Machine-learning estimates, not calculations

Task: estimate the ML-predicted HSE06 result for interstitial Cu paired with interstitial H in monoclinic HfO2 (remark: shallow levels aren't counted).
Answer: E(0/2-) - E_VBM 5.2 eV

Task: estimate the ML-estimated HSE06 result for B on C's site next to interstitial Cl in C in Fd-3m (remark: shallow levels aren't counted).
Answer: E(+/0) - E_VBM 0.03 eV

Task: estimate the surrogate HSE06 result for a Be atom occupying a Ga lattice site paired with a Fe atom occupying a Zn lattice site in ZnGaInO4 in P2/m (ordered alloy phase) (remark: shallow levels aren't counted).
Answer: E(0/-) - E_VBM 2.59 eV

Task: estimate the ML-estimated HSE06 result for a Ba atom occupying an In lattice site paired with a Si atom occupying a P lattice site in InP (remark: shallow levels aren't counted).
Answer: E(2+/+) - E_VBM 0.08 eV

Q: What does estimated HSE06 give for Ga on B's site next to interstitial B in h-BN in P63/mmc (remark: shallow levels aren't counted)?
A: The E(0/-) - E_VBM is 3.87 eV.

Task: estimate the ML-estimated HSE06 result for an Al atom occupying a Si lattice site paired with interstitial Ni in 4H-SiC (remark: shallow levels aren't counted).
Answer: E(0/-) - E_VBM 1.7 eV

Q: What does surrogate HSE06 give for a C atom occupying an O lattice site paired with a F atom occupying an O lattice site in hexagonal La2O3 in P-3m1 (remark: shallow levels aren't counted)?
A: The E(5+/3+) - E_VBM is 2.75 eV.

Task: estimate the surrogate HSE06 result for In on Sn's site next to Mg on Sn's site in rutile SnO2 in P42/mnm (remark: shallow levels aren't counted).
Answer: E(2-/3-) - E_VBM 1.96 eV

Task: estimate the ML-estimated HSE06 result for Ca on Al's site next to Fe on Al's site in wurtzite AlN in P63mc (remark: shallow levels aren't counted).
Answer: E(0/-) - E_VBM 1.31 eV

Q: What does ML-predicted HSE06 give for interstitial Cr next to interstitial N in anatase TiO2 in I41/amd (remark: shallow levels aren't counted)?
A: The E(+/0) - E_VBM is 2.95 eV.

Task: estimate the estimated HSE06 result for a Cl atom occupying an O lattice site paired with interstitial Ni in bixbyite In2O3 (remark: shallow levels aren't counted).
Answer: E(3+/2+) - E_VBM 1.74 eV

Task: estimate the surrogate HSE06 result for an Al atom occupying a Mg lattice site paired with a Fe atom occupying a Mg lattice site in MgO (remark: shallow levels aren't counted).
Answer: E(3+/2+) - E_VBM 0.21 eV

Task: estimate the ML-predicted HSE06 result for Mn on Hf's site next to Si on Hf's site in HfZrO4 in Pc (an ordered alloy) (remark: shallow levels aren't counted).
Answer: E(2-/3-) - E_VBM 4.72 eV

Q: What does ML-estimated HSE06 give for interstitial Fe paired with interstitial vanadium in Si (remark: shallow levels aren't counted)?
A: The E(2+/+) - E_VBM is 0.31 eV.

Q: What does ML-HSE06 give for an As atom occupying an O lattice site paired with a C atom occupying a Si lattice site in alpha-quartz SiO2 in P3_221 (remark: shallow levels aren't counted)?
A: The E(3+/2+) - E_VBM is 0.69 eV.

Task: estimate the surrogate HSE06 result for Ga on N's site next to Ga on Si's site in Si2N2O in Cmc21 (remark: shallow levels aren't counted).
Answer: E(-/2-) - E_VBM 4.92 eV

Task: estimate the estimated HSE06 result for an As atom occupying a Zn lattice site paired with an Y atom occupying a Zn lattice site in ZnTe (remark: shallow levels aren't counted).
Answer: E(2+/+) - E_VBM 0.78 eV

Task: estimate the ML-HSE06 result for Be on Ga's site next to Na on Ga's site in zinc-blende GaSb in F-43m (remark: shallow levels aren't counted).
Answer: E(0/-) - E_VBM 0.1 eV

Q: What does estimated HSE06 give for Al on Sc's site next to Cu on Sc's site in cubic Sc2O3 in Ia-3 (remark: shallow levels aren't counted)?
A: The E(-/2-) - E_VBM is 3.03 eV.

Q: What does estimated HSE06 give for Sr on Al's site next to a vacancy of Al in alpha-Al2O3 in R-3c (remark: shallow levels aren't counted)?
A: The E(2-/3-) - E_VBM is 2.63 eV.

Q: What does ML-HSE06 give for a Sn atom occupying a Zr lattice site paired with antisite Zr on the O sublattice in baddeleyite (ZrO2) (remark: shallow levels aren't counted)?
A: The E(-/2-) - E_VBM is 4.31 eV.

Task: estimate the ML-estimated HSE06 result for Mg on Sn's site next to Ti on Sn's site in alpha-SnO in P4/nmm (remark: shallow levels aren't counted).
Answer: E(0/2-) - E_VBM 0.49 eV

Task: estimate the surrogate HSE06 result for In on Al's site next to Na on Al's site in zinc-blende AlAs in F-43m (remark: shallow levels aren't counted).
Answer: E(0/-) - E_VBM 0.5 eV

Task: estimate the ML-predicted HSE06 result for a Sr atom occupying a Ge lattice site paired with a Ti atom occupying a Ge lattice site in α-quartz GeO2 (remark: shallow levels aren't counted).
Answer: E(+/0) - E_VBM 1.07 eV

Q: What does surrogate HSE06 give for an In atom occupying a Ge lattice site paired with interstitial H in zinc-blende Si0.5Ge0.5 (ordered alloy phase) (remark: shallow levels aren't counted)?
A: The E(0/2-) - E_VBM is 0.99 eV.

Q: What does ML-HSE06 give for Ag on Be's site next to Cd on Be's site in wurtzite BeO in P63mc (remark: shallow levels aren't counted)?
A: The E(2+/+) - E_VBM is 0.28 eV.

Task: estimate the ML-estimated HSE06 result for an Y atom occupying a Ga lattice site paired with interstitial H in GaAs (remark: shallow levels aren't counted).
Answer: E(+/-) - E_VBM 0.88 eV

Q: What does estimated HSE06 give for a C atom occupying a Si lattice site paired with a C atom occupying a Si lattice site in beta-Si3N4 (remark: shallow levels aren't counted)?
A: The E(2-/4-) - E_VBM is 4.86 eV.

Task: estimate the ML-predicted HSE06 result for a Be atom occupying a Mo lattice site paired with a Li atom occupying a Mo lattice site in 2H-MoS2 in P6_3/mmc (remark: shallow levels aren't counted).
Answer: E(-/2-) - E_VBM 0.77 eV

Task: estimate the ML-estimated HSE06 result for Ge on Hf's site next to Nb on Si's site in HfSiO4 in I41/amd (remark: shallow levels aren't counted).
Answer: E(-/2-) - E_VBM 5.34 eV

Task: estimate the ML-HSE06 result for an As atom occupying a Cd lattice site paired with an In atom occupying a Cd lattice site in CdTe (remark: shallow levels aren't counted).
Answer: E(2+/0) - E_VBM 0.88 eV

Q: What does ML-estimated HSE06 give for a Mo atom occupying a Ga lattice site paired with interstitial F in monoclinic Ga2O3 (remark: shallow levels aren't counted)?
A: The E(0/-) - E_VBM is 3.62 eV.